Properties predicted by machine learning for possibly hypothetical materials:

With ML-GW (G0W0@r2SCAN), we obtain for CsVB2O6 in Pmn2_1, #31 an estimated band gap in the presence of spin-orbit coupling of 5.30 eV.